Surrogate-model predictions

Within ML-estimated HSE06 hybrid DFT, a nearest-neighbor B$_\text{Al}$–N$_\text{O}$ pair in α-Al$_{2}$O$_{3}$ (R$\bar{3}$c, #167) is found to have a binding energy (positive if they attract) (B_Al(0) + N_O(+3) → B_Al–N_O(+3)) of 2.76 eV.
Within surrogate HSE06 hybrid DFT, a nearest-neighbor As$_\text{N}$–Fe$_\text{i}$ pair in GaN is found to have a binding energy (positive if they attract) (Fermi level at mid-gap) of 0.23 eV.
A nearest-neighbor B$_\text{Si}$–Pd$_\text{Si}$ pair in Si was studied in ML-HSE06 hybrid DFT (remark: shallow levels aren't counted), where its transition level above valence band (0/-1) equals 0.7 eV.
Within surrogate HSE06 hybrid DFT, a nearest-neighbor F$_\text{C}$–K$_\text{i}$ pair in 4H-SiC is found to have a binding energy (positive if they attract) (F_C(+1) + K_i(+1) → F_C–K_i(+2)) of 0.38 eV.
A nearest-neighbor As$_\text{Ge}$–C$_\text{Si}$ pair in zincblende Si$_{0.5}$Ge$_{0.5}$ (an ordered alloy) was studied in estimated HSE06 hybrid DFT, where its binding energy (positive if they attract) (Fermi level at mid-gap) equals -0.33 eV.
Within ML-estimated HSE06 hybrid DFT, a nearest-neighbor Lu$_\text{Hf}$–Ni$_\text{i}$ pair in monoclinic HfO$_{2}$ (P2$_{1}$/c, #14) is found to have a binding energy (positive if they attract) (Lu_Hf(-1) + Ni_i(0) → Lu_Hf–Ni_i(-1)) of 0.21 eV.
Within ML-r2SCAN meta-GGA, V$_\text{Zn}$-mediated Mn$_\text{Zn}$ diffusion in ZnTe (q = -2) is found to have a migration barrier of 1.27 eV.
Hf migration by the interstitial mechanism in BAs (F-43m) (zinc-blende, charge +3) was studied in estimated r2SCAN meta-GGA, where its migration barrier equals 2.57 eV.
Within estimated r2SCAN meta-GGA, V$_\text{Zr}$-mediated Sn$_\text{Zr}$ diffusion in ZrO$_{2}$ (P4$_{2}$/nmc, #137) (tetragonal, q = -4) is found to have a migration barrier of 3.13 eV.
Within ML-HSE06 hybrid DFT, Sc on Ga's site next to interstitial Li in beta-Ga2O3 (C2/m) is found to have a binding energy (positive if they attract) (Sc_Ga(0) + Li_i(+1) → Sc_Ga–Li_i(+1)) of 0.06 eV.
A nearest-neighbor Be$_\text{Si}$–Nb$_\text{Hf}$ pair in hafnon (HfSiO$_{4}$) was studied in ML-estimated HSE06 hybrid DFT (remark: shallow levels aren't counted), where its transition level below conduction band (-1/-2) equals 2.56 eV.
Within estimated HSE06 hybrid DFT, a nearest-neighbor In$_\text{La}$–Sc$_\text{La}$ pair in hexagonal La$_{2}$O$_{3}$ (P$\bar{3}$m1, #164) (remark: shallow levels aren't counted) is found to have a transition level above valence band (0/-2) of 4.66 eV.